These calculated values have been blurred a little, so none is exact

Compound  Space group  Case  Functional  Remark  Result
wurtzite AlN  P63mc  Ca on Al's site next to a vacancy of N  approximate hybrid DFT (HSE06)  at or just beyond a band edge in HSE06  (2−/3−) charge transition level below the CBM -0.66 eV
InGaZnO4  P2/m  Si on Ga's site next to Zn on Ga's site, an ordered alloy  approximate hybrid DFT (HSE06)  -  binding energy E_b (positive = bound) for Si(Ga)^• + Zn(Ga)^× ⇌ (Si(Ga)-Zn(Ga))^• 0.25 eV
α-quartz GeO2  P3_121, No. 152  chromium hopping between interstitial positions, triply positive, unpaired electrons: 3  approximate DFT (r2SCAN)  -  migration barrier along [0 0 1] 0.57 eV
sinoite (Si2N2O)  -  C(N)–P(Si)  approximate hybrid DFT (HSE06)  -  binding energy E_b (positive = bound) for C(N)′ + P(Si)′ ⇌ (C(N)-P(Si))′′ -0.25 eV